# Approximate values from a learned model for possibly hypothetical materials

With ML-HSE06, we obtain for H in an interstitial position in CdGeAs₂ (space group I-42d) (remark: further charges may be stable) an ε(0/+) − E_v of 0.5 eV.
Calculations on an I substitutional on Te in NaCsTe (space group Pnma) with ML-r2SCAN+rVV10 with HSE06 band edges (remark: further charges may be stable) yield an ε(0/+) − E_v of 2.8 eV.
Calculations on O vacancy in LiScTi2O6 (space group R3) with ML-DD-RSH-CAM (remark: further charges may be stable) yield an ε(0/+) − E_v of 5.0 eV.
Calculations on a N antisite on the Sn site in SnZnN₂ (space group Pna2₁) with ML-HSE06 (remark: further charges may be stable) yield an ε(0/+) − E_v of 1.3 eV.